Estimates from a network trained on simulations (not first-principles results):

[ML-r²SCAN] MgPt2IrB in C2/m: Im ε_inter at ħω = 0.5 eV = 45.5
[ML-r²SCAN] La₆B₂NP₃ in C2/m, monoclinic: Im ε_inter at ħω = 0.5 eV = 19.0
[ML-r²SCAN] CuV₃Se₈ in R-3, rhombohedral: Im ε_inter at ħω = 0.5 eV = 27.2
[ML-r²SCAN] MgPt4Ga2Al in R-3m: Im ε_inter at ħω = 0.5 eV = 64
[ML-r2SCAN+rVV10] SnCa₃C in P6₃/mmc, hexagonal: Im ε_inter at ħω = 0.5 eV = 11.1
[ML-r²SCAN] Ru₃Zr₂Ba in P4/mmm, tetragonal: Im ε_inter at ħω = 0.5 eV = 41.6
[ML-r²SCAN] NbZnAl in Amm2: Im ε_inter at ħω = 0.5 eV = 55
[ML-r²SCAN] TaGd₃Y₂ in R-3m, rhombohedral: Im ε_inter at ħω = 0.5 eV = 58
[ML-r²SCAN] Rh₂AcSi₂ in I4/mmm, tetragonal: Im ε_inter at ħω = 0.5 eV = 36.6
[ML-r²SCAN] GaCr₂Mo in Ama2, orthorhombic: Im ε_inter at ħω = 0.5 eV = 61
[ML-r²SCAN] InAgZrZn in Pmmm, orthorhombic: Im ε_inter at ħω = 0.5 eV = 45.2
[ML-r²SCAN] BiSc₆C₄ in Cmcm, orthorhombic: Im ε_inter at ħω = 0.5 eV = 18.0